At the ML-r2SCAN level, the (12-32) face of Cd2ZrSc6 (#166) shows a WF of 3.44 eV.
At the ML-r2SCAN+rVV10 level, a-Se0.72Zn0.28 (remark: a learned potential made the glass) shows an E-modulus of 23.2 GPa.
According to ML-r2SCAN, the (11-20) face of In3Ir2Hf3 (#189) has a specific surface energy of 1.70 J m⁻².
According to ML-r2SCAN, the (114) face of Al3CoP4 (#115) has a valence band maximum below the vacuum level of 5.44 eV.
At the ML-r2SCAN level, amorphous Zr52W41Ir7 (remark: a learned potential made the glass) shows a formation energy E_f of 0.11 eV per atom.
According to ML-HSE06, Ba2NdFeO6 (Ia-3) (remark: 4f levels left out) has a predicted E_gap of 2.12 eV.
According to ML-r2SCAN+rVV10 with HSE06 band edges, the NbSe2 (0001) (P6_3/mmc)/MgTiO3 (0001) (R-3) contact (remark: this method failed a lab check) has an n-type Schottky barrier of 4.08 eV.
At the ML-r2SCAN+rVV10 level, C13H15NO6 (P-1) shows an average electron effective mass of 7.8 m_0.
According to ML-r2SCAN, Zr2YBaO5N (#1) has an electronic contribution to the dielectric constant from r2SCAN of 4.90.
According to ML-r2SCAN, PdNi2Ge3 (#25) has an unscreened plasma frequency of 5.51 eV.
At the ML-r2SCAN level, CoYLi2Rb2H10 (#164) shows a formation enthalpy of -0.42 eV per atom.
At the ML-r2SCAN and HSE06 level, KMo2(PO4)3 (C2) shows an ε_inf of 3.17.
At the ML-r2SCAN+rVV10 with HSE06 band edges level, an Au (001)/WO3 (001) stack shows an n-type Schottky barrier of 0.38 eV.
According to ML-r2SCAN, In3Sc2RbN6 (#164) has a formation enthalpy of -0.59 eV per atom.
According to ML-r2SCAN+rVV10, a Pd (111)/GaPO4 (01−12) stack (remark: this method failed a lab check) has a W_sep of 0.91 J m⁻².
At the ML-HSE06 level, the (100) face of NpCu2Ca2S5 (#2) (from the bulk band edges) shows a valence band maximum below the vacuum level of 5.50 eV.
At the ML-r2SCAN level, Fe3Ta (#139) shows an average linear thermal expansion coefficient at 300 K of 8.6 ppm/°C.
According to ML-r2SCAN+rVV10, MnS (100) (Fm-3m) deposited on BaSe3 (001) (P-42_1m) (remark: this method failed a lab check) has a W_sep of 0.40 J m⁻².
According to ML-r2SCAN+rVV10 with HSE06 band edges, a Pd (001)/Ca-ended CaZrO3 (010) stack has an n-type Schottky barrier of 2.64 eV.
At the ML-HSE06 level, MoZn2O5 (#19) shows an ε_inf of 3.90.
According to ML-r2SCAN, the (101) surface of Y5Ga4 (Pnma) has a WF of 3.31 eV.
At the ML-r2SCAN level, a-Al2O3 covered by TcMg (remark: a learned potential made the glass; this method failed a lab check) shows an effective work function (EWF) of 3.37 eV.
At the ML-r2SCAN level, amorphous Sb50Mg31Zn19 oxide (remark: a learned potential made the glass) shows a zero-frequency dielectric constant of 13.2.
At the ML-r2SCAN level, SnTlPS4 (#33) shows a static relative permittivity of 26.0.